# Surrogate-model predictions for materials that may not exist

Within ML-HSE06, rhombohedral Na8CeO6(10-14) surface in R-3 (from the bulk band edges) is found to have a VBM depth below vacuum of 4.2 eV.
monoclinic RbPaHfSe5 in C2/c was studied in ML-r²SCAN, where its enthalpy of formation equals -1.6 eV/atom.
Ru(0001) on SiC(11−20) (4H structure) was studied in ML-r2SCAN+rVV10 (remark: this method failed a lab check), where its ideal work of separation equals 3.6 J/m².
Within ML-r²SCAN, an YIr2 contact to GaP(110) is found to have a γ_int of 0.4 J/m².
a-La–Si–O–N (21.1 at.% La, 20.3 at.% Si, 31 at.% O and 27.5 at.% N) was studied in ML-r²SCAN (remark: a learned potential made the glass), where its low-frequency dielectric constant equals 19.
tetragonal Ta8Co in I4/mmm was studied in ML-r²SCAN, where its enthalpy of formation equals 0.0 eV/atom.
rhombohedral SrSn2Sb2(0001) surface in R-3m was studied in ML-r2SCAN+rVV10, where its surface energy equals 0.3 J/m².
monoclinic lithium potassium molybdate (KLiMoO4) in Cc (evaluated at temperature T = 300 K) was studied in ML-r2SCAN+U, where its κ_lat without phonon-isotope scattering equals 0.9 W/mK.
Within ML-r2SCAN and r2SCAN+rVV10, CuTaSe3 in Pnma is found to have a clamped-ion dielectric permittivity ε(∞) of 12.
Within ML-HSE06, orthorhombic Li10Hf3Zr2Zn5O20 in Pmn2_1 is found to have a clamped-ion dielectric permittivity ε(∞) of 3.5.
a VN(100) contact to phosphorene monolayer was studied in ML-r2SCAN+rVV10 with HSE06 band edges (remark: this method failed a lab check), where its Schottky barrier Φn equals 0.2 eV.
Within ML-r2SCAN+rVV10, a-Al–Ti–Hf–O (13.5 at.% Al, 11.7 at.% Ti, 10.3 at.% Hf and 64.4 at.% O) (remark: a learned potential made the glass) is found to have a modulus of elasticity of 143 GPa.
tetragonal samarium cuprate (Sm2CuO4) in I4/mmm was studied in ML-r²SCAN, where its effective mass of electrons equals 0.8 mₑ.
Within ML-DD-RSH-CAM, Nb on the Ho site (Nb_Ho) in monoclinic Ho3Lu2Nb5O20 in Pc (remark: further charges may be stable; 4f levels left out) is found to have a transition level ε(+/0) measured from the VBM of 4.8 eV.
orthorhombic LaNiGe3 in Cmmm was studied in ML-r²SCAN, where its shear modulus equals 66 GPa.
Within ML-r2SCAN+rVV10, monoclinic CsAg2VSeS3 in C2 is found to have a shear modulus of 9 GPa.
Within ML-r²SCAN, the (11-24) surface of AlFeGa in P63/mmc is found to have a surface energy of 1.4 J/m².
trigonal La2Cu2Se5(01-11) surface in P3m1 was studied in ML-r2SCAN+rVV10, where its surface energy equals 0.5 J/m².
Within an ML model of a dielectric-dependent hybrid with spin–orbit coupling, the K0.5Ag0.5TaO3/BaSnO3 heterojunction, coherently strained to (001)-oriented CaZrO3 (remark: this method failed a lab check) is found to have a valence band offset (K0.5Ag0.5TaO3 relative to BaSnO3) of 0.7 eV.
the AlAs/Al0.625Ga0.375P0.25Sb0.75 heterojunction, coherently strained to (001)-oriented InP was studied in ML-HSE06 with spin–orbit coupling (remark: this method failed a lab check), where its valence band offset (AlAs relative to Al0.625Ga0.375P0.25Sb0.75) equals -0.8 eV.
Ca5MgCu in P4/mmm was studied in ML-r²SCAN, where its free-carrier plasma frequency equals 3.4 eV.
A neutral V vacancy in Cr2V3Fe in R-3m (V-rich) was studied in ML-r²SCAN, where its defect formation enthalpy ΔHf equals 2.9 eV.
Within ML-HSE06, triclinic OsAs4 in P-1 is found to have a clamped-ion dielectric permittivity ε(∞) of 16.
tetragonal Ba2MgZn7 in P-4m2 was studied in ML-r²SCAN, where its predicted band gap equals 0.0 eV.
Within ML-HSE06 with spin–orbit coupling, the In0.4375Ga0.5625As0.625P0.375/In0.625Ga0.375P heterojunction, coherently strained to (001)-oriented GaAs (remark: this method failed a lab check) is found to have a valence band offset (In0.4375Ga0.5625As0.625P0.375 relative to In0.625Ga0.375P) of 0.4 eV.
Within ML-r²SCAN, orthorhombic YGaSn8 in Cmmm is found to have a predicted band gap of 0.0 eV.
Within ML-r2SCAN+rVV10 with HSE06 band edges, Im-3m Nb(110) on Pmc21 ScAlN2(010) [wurtzite (10-10)], fit 4 (remark: this method failed a lab check) is found to have a Schottky barrier Φn of 1.6 eV.
Within ML-r²SCAN, rhombohedral CaAgSnSbO6 in R-3m is found to have an isotopically pure average lattice thermal conductivity at 300 K (r2SCAN, BTE) of 3 W/mK.
Within ML-r2SCAN+rVV10 with HSE06 band edges, a Sr dopant on a Mg site (Sr_Mg) in orthorhombic HgMg2Se2S in Cmc2_1 (at the chemical potential limit most favorable to the defect) (remark: further charges may be stable) is found to have a defect formation energy with EF halfway between the VBM and CBM of 0.9 eV.
A Mg dopant on an Y site (Mg_Y) in orthorhombic yttrium(III) oxide (Y2O3) in Pnma (at the chemical potential limit most favorable to the defect) was studied in ML-r2SCAN with HSE06 band edges (remark: further charges may be stable), where its defect formation energy with EF halfway between the VBM and CBM equals 0.9 eV.
Within ML-r2SCAN+rVV10, Ba3Pd2 in I4/mmm is found to have an enthalpy of formation of -0.4 eV/atom.
Within ML-r²SCAN, cubic Fr2NaScF6 in Fm-3m is found to have an effective mass (holes) of 9 mₑ.